# Predictions of a model fitted to DFT for known or invented materials (not first-principles results)

ML-DFT-r2SCAN run on Ti8CrRu3O20 (C2/c, no. 15) finished: absorption of a small sphere in water (700 to 1350 nm) = 2.40 μm²/μm³
ML-DFT-r2SCAN run on Ga2RhGe (P2_1/m, no. 11) finished: states at Fermi level = 0.311 per eV per atom
ML-r²SCAN+U run on Ba4RbMn3O12 (R-3m, no. 166), 300 K finished: lattice thermal conductivity in 100 nm grains = 0.83 W/(m K)
ML-DFT-r2SCAN run on YbPt2P2 (I4/mmm, no. 139) finished: vibrational free energy (100 K) = 23.6 meV/atom
ML-DFT-r2SCAN run on Ni2ZrSb (P6_3/mmc, no. 194) finished: vibrational free energy (298 K) = -24 meV/atom
ML-DFT-r2SCAN run on Na2In3Al6 (R-3m, no. 166) finished: interband ε2 (1.5 eV) = 43.1
ML-DFT-r2SCAN run on YScHfO5 (C2/c, no. 15) finished: volume = 14.0 Å³ per atom
ML-DFT-r2SCAN run on Ca3Lu3In4Si8 (P-1, no. 2) finished: states at Fermi level = 0.298 per eV per atom